Surrogate-model predictions

hexagonal Tc(0001) deposited on α-Pt$_2$Si(100) by ML-estimated r²SCAN+rVV10 => work per unit area to separate the interface into two free surfaces 4.1 J/m²
hexagonal MoN(10$\bar{1}$0) deposited on PbFCl-type NdSF(001) by ML-estimated r²SCAN+rVV10 (remark: this method failed a lab check: work of separation) => work per unit area to separate the interface into two free surfaces 1.2 J/m²
B-terminated TiB$_2$(0001) covered by V(110) by ML-estimated r²SCAN+rVV10 (remark: this method has passed no lab check, and failed one on pairs that react) => reversible work per unit area to separate the interface into two free surfaces 7.1 J/m²
rhombohedral Bi(0001) deposited on rhombohedral PtTe(0001) by ML-estimated r²SCAN+rVV10 => work per unit area to separate the interface into two free surfaces 0.5 J/m²
orthorhombic YGe(001) deposited on hexagonal Dy(10$\bar{1}$0) by ML-estimated r²SCAN+rVV10 => work per unit area to separate the interface into two free surfaces 2 J/m²
Pm-3n Mo3Ga(111) on P63/mmc Ti2InN(0001) by ML-estimated r²SCAN+rVV10 => work per unit area to separate the interface into two free surfaces 4.4 J/m²
cubic ZrRu(111) deposited on trigonal InSiTe$_3$(0001) by ML-estimated r²SCAN+rVV10 (remark: this method failed a lab check: work of separation) => work per unit area to separate the interface into two free surfaces 2.5 J/m²
Fm-3m Na2O(110) on Fm-3m CaF2(110) by ML-estimated r²SCAN+rVV10 => work per unit area to separate the interface into two free surfaces 1.5 J/m²
fcc Au(100) deposited on hexagonal LaGa$_2$(0001) by ML-estimated r²SCAN+rVV10 => work per unit area to separate the interface into two free surfaces 3 J/m²
tetragonal Sn(110) deposited on cubic Ge(110) by ML-estimated r²SCAN+rVV10 (remark: this method failed a lab check: work of separation) => work per unit area to separate the interface into two free surfaces 1.4 J/m²
C15 YRh$_2$(100) deposited on tetragonal LaOCl(001) by ML-estimated r²SCAN+rVV10 (remark: this method failed a lab check: work of separation) => work per unit area to separate the interface into two free surfaces 0.7 J/m²
P63/mmc ScTe(10-11) on Fm-3m Pt(111) by ML-estimated r²SCAN+rVV10 => work per unit area to separate the interface into two free surfaces 4 J/m²
R-3 Mo3Te4(01-12) on I4/mcm Mo5Ge3(110) by ML-estimated r²SCAN+rVV10 => work per unit area to separate the interface into two free surfaces 1.6 J/m²
Pm-3m MgAu(110) on I4/mcm TlInSe2(110) by ML-estimated r²SCAN+rVV10 (remark: this method failed a lab check: work of separation) => work per unit area to separate the interface into two free surfaces 1 J/m²
Pnnm NiSb2(010) on P213 RuSi(110) by ML-estimated r²SCAN+rVV10 (remark: this method failed a lab check: work of separation) => work per unit area to separate the interface into two free surfaces 2.1 J/m²
Pnnm FeP2(001) on R-3 CaPtF6(01-12) by ML-estimated r²SCAN+rVV10 => work per unit area to separate the interface into two free surfaces 1.2 J/m²
hexagonal Ho(0001) deposited on tetragonal HfO$_2$(001) by ML-estimated r²SCAN+rVV10 (remark: this method failed a lab check: work of separation) => work per unit area to separate the interface into two free surfaces 2.2 J/m²
tetragonal YSi$_2$(101) deposited on face-centered cubic Ag(111) by ML-estimated r²SCAN+rVV10 => work per unit area to separate the interface into two free surfaces 1.8 J/m²
fcc Rh(111) deposited on rhombohedral AlF$_3$(10$\bar{1}$4) by ML-estimated r²SCAN+rVV10 (remark: this method failed a lab check: work of separation) => work per unit area to separate the interface into two free surfaces 0.5 J/m²
hexagonal YGa$_2$(10$\bar{1}$1) deposited on trigonal MgI$_2$(0001) by ML-estimated r²SCAN+rVV10 (remark: this method failed a lab check: work of separation) => work per unit area to separate the interface into two free surfaces 0.2 J/m²
hexagonal Mo$_2$GaC(0001) deposited on hexagonal Ta$_2$GaC(0001) by ML-estimated r²SCAN+rVV10 => work per unit area to separate the interface into two free surfaces 6.7 J/m²
Cmcm ScGe(001) on C2/m CuAl(10-1) by ML-estimated r²SCAN+rVV10 => work per unit area to separate the interface into two free surfaces 2.4 J/m²
Pm-3m TaIr3(110) on Im-3m Mo(111) by ML-estimated r²SCAN+rVV10 => work per unit area to separate the interface into two free surfaces 6 J/m²
N-terminated MoN(11$\bar{2}$0) covered by RuAl(110) by ML-estimated r²SCAN+rVV10 (remark: this method has passed no lab check, and failed one on pairs that react) => reversible work per unit area to separate the interface into two free surfaces 2.6 J/m²
orthorhombic YCuS$_2$(100) deposited on lorándite TlAsS$_2$(001) by ML-estimated r²SCAN+rVV10 => work per unit area to separate the interface into two free surfaces 0.4 J/m²
cubic TbHg(111) deposited on hexagonal Re(10$\bar{1}$0) by ML-estimated r²SCAN+rVV10 => work per unit area to separate the interface into two free surfaces 3.4 J/m²
orthorhombic TiSi(210) deposited on HfO$_2$(001) [Pbca] by ML-estimated r²SCAN+rVV10 (remark: this method failed a lab check: work of separation) => work per unit area to separate the interface into two free surfaces 2.1 J/m²
L10 NbIr(101) deposited on tetragonal Y$_2$BiO$_2$(101) by ML-estimated r²SCAN+rVV10 => work per unit area to separate the interface into two free surfaces 2 J/m²
tetragonal NbPd$_3$(001) deposited on hexagonal Mg(0001) by ML-estimated r²SCAN+rVV10 => work per unit area to separate the interface into two free surfaces 3 J/m²
MoSi2-type TaNi$_2$(110) deposited on hexagonal CuS(0001) by ML-estimated r²SCAN+rVV10 => work per unit area to separate the interface into two free surfaces 2.8 J/m²
P63mc CuI(11-20) on F-43m ErAuSn(110) by ML-estimated r²SCAN+rVV10 => work per unit area to separate the interface into two free surfaces 1.1 J/m²
Pmn21 Cu2ZnSiS4(010) on Fm-3m HfO2(111) by ML-estimated r²SCAN+rVV10 => work per unit area to separate the interface into two free surfaces 0.7 J/m²